Surrogate-model predictions for real and hypothetical materials (not simulated directly)

Crystal & Symmetry & System & Functional & Remark & Result \\
\hline
TlAl3N4 (thallium aluminum nitride) & P-43m, No. 215 & magnesium substitutional on thallium & ML-HSE06 & further charges may be stable & transition level above valence band (0/-1) 0.51 eV \\
Lu3Si5/diamond (110) metal-semiconductor junction & - & - & ML-r2SCAN with HSE06 band edges & this method failed a lab check & electron barrier 4.30 eV \\